Learned estimates of DFT results for possibly hypothetical materials:

Q: What does ML-r2SCAN+rVV10 give for Eu6SbAs3P2 (space group C2/m)?
A: The elastic constant (C44) is 37 GPa.

Q: What does ML-DFT-r2SCAN give for Ba3Ga4Ni2 (space group C2/m, No. 12)?
A: The sunlight absorbed by an opaque piece is 45 %.

Task: estimate the ML-r2SCAN+U shifted to the HSE06 gap result for LiTiNb3InSn2O13 (space group P-1).
Answer: birefringence at long wavelengths 0.11

Q: What does ML-DFT-r2SCAN give for CdCu2S3SiTe (space group Cm, No. 8)?
A: The largest thickness coupling k2 is 0.8 %.

Q: What does ML-r2SCAN+U+rVV10 give for Cl3Se (space group P41212, No. 92)?
A: The gap slope with pressure is -60 meV/GPa.

Q: What does ML-r2SCAN+rVV10 give for Y14ZnCu7Ag7O29 (space group P-6m2)?
A: The largest atomic moment is 0.36 μB.

Task: estimate the ML-r2SCAN + SOC result for BCdF10Nb (space group P21/c, No. 14).
Answer: conduction spin splitting coefficient α 0.000 eV Å

Q: What does ML-r2SCAN+rVV10 give for Ge2SeTe (space group I-4, No. 82)?
A: The highest phonon frequency is 223 cm-1.

Task: estimate the ML-DFT-r2SCAN result for AsNi4Sn (space group Pmc21, No. 26).
Answer: density 9 g/cm³

Q: What does ML-DFT-r2SCAN give for Ag11La3 (space group Immm, No. 71)?
A: The interband ε2 (1.25 eV) is 28.

Task: estimate the ML-DFT-r2SCAN result for RhRu2Si (space group Fm-3m, No. 225).
Answer: log moment slope with log volume 4.2

Q: What does ML-DFT-r2SCAN give for Hf3Sn3Zr2 (space group P-62m, No. 189)?
A: The lowest plasma frequency is 2.5 eV.